Machine-learning estimates, not calculations

According to estimated r²SCAN+rVV10, P4132 Ta3Al2C(100) on Ia-3 Sc2O3(100) (remark: this method failed a lab check: work of separation) has a W_sep of 2.57 J m⁻².
At the estimated r²SCAN+rVV10 level, P4/mmm MnGa(001) on Fddd TiGe2(111) shows a W_sep of 2.93 J m⁻².
At the estimated r²SCAN+rVV10 level, MgB2 (10-10) deposited on CsCl (110) (remark: this method failed a lab check: work of separation) shows a W_sep of 0.59 J m⁻².
According to estimated r²SCAN+rVV10, F-43m ZnSe(100) on Fm-3m TbN(100) has a W_sep of 1.04 J m⁻².
At the estimated r²SCAN+rVV10 level, Fm-3m Ag(100) on P63/mmc BaAgP(10-10) (remark: this method failed a lab check: work of separation) shows a W_sep of 1.02 J m⁻².
According to estimated r²SCAN+rVV10, Pt (111) deposited on CuAu (001) has a W_sep of 4.35 J m⁻².
At the estimated r²SCAN+rVV10 level, Ir2P (111) deposited on Si (111) (remark: this method failed a lab check: work of separation) shows a W_sep of 3.51 J m⁻².
According to estimated r²SCAN+rVV10, Pnma NiGe(011) on C2/m AlWO4(20-1) (remark: this method failed a lab check: work of separation) has a W_sep of 0.72 J m⁻².